# Learned estimates of DFT results for possibly hypothetical materials

KAu3SnAl2Te6 (#149), (10-10) facet by ML-r2SCAN+rVV10 => surface energy γ 0.33 J m-2
Hf3PtCu2Zn3 (P-62m), (30-31) surface by ML-r2SCAN meta-GGA => surface energy γ 1.89 J m-2
MgSc3N4 (#12), (101) facet by ML-r2SCAN meta-GGA => surface energy γ 1.21 J m-2
InGaNiSe4 (C2/m), (310) surface by ML-r2SCAN+rVV10 => surface energy γ 0.48 J m-2
LaY3Ge3 (#161), (10-14) facet by ML-r2SCAN meta-GGA => surface energy γ 1.19 J m-2
Ba3V3Cu5Au5 (#65), (221) facet by ML-r2SCAN meta-GGA => surface energy γ 0.87 J m-2
BaAu3GaS4 (C2/c), (11-1) surface by ML-r2SCAN+rVV10 => surface energy γ 0.50 J m-2
Pb2Se (#65), (110) facet by ML-r2SCAN meta-GGA => surface energy γ 0.24 J m-2
SClF3 (#64), (112) facet by ML-r2SCAN+rVV10 => surface energy γ 0.12 J m-2
HfMo (#65), (131) facet by ML-r2SCAN meta-GGA => surface energy γ 2.25 J m-2
Rb2CeTe3 (#12), (100) facet by ML-r2SCAN+rVV10 => surface energy γ 0.31 J m-2
TaPt7 (#123), (113) facet by ML-r2SCAN meta-GGA => surface energy γ 1.92 J m-2
CuTi15O24 (#148), (0001) facet by ML-r2SCAN meta-GGA => surface energy γ 0.96 J m-2
Be4ZrN4 (#125), (201) facet by ML-r2SCAN meta-GGA => surface energy γ 1.53 J m-2
Rh3SBr7 (#156), (11-22) facet by ML-r2SCAN+rVV10 => surface energy γ 0.51 J m-2
La3Sc2Ag5S10 (#1), (1-10) facet by ML-r2SCAN meta-GGA => surface energy γ 0.57 J m-2
GaTeCl (#31), (010) facet by ML-r2SCAN+rVV10 => surface energy γ 0.13 J m-2
Cu5Ga2 (#15), (11-3) facet by ML-r2SCAN meta-GGA => surface energy γ 1.24 J m-2
CaPtF4 (#140), (100) facet by ML-r2SCAN meta-GGA => surface energy γ 0.54 J m-2
Na3Zn2SbO6 (C2/m), (20-1) surface by ML-r2SCAN meta-GGA => surface energy γ 0.86 J m-2
Sc3N2 (Immm), (150) surface by ML-r2SCAN meta-GGA => surface energy γ 1.45 J m-2
TiTa2O7 (Cm), (001) surface by ML-r2SCAN+rVV10 => surface energy γ 1.04 J m-2
PbSn3Se4 (P21/m), (11-2) surface by ML-r2SCAN meta-GGA => surface energy γ 0.22 J m-2
CdZn4Te5 (#156), (0001) facet by ML-r2SCAN+rVV10 => surface energy γ 0.42 J m-2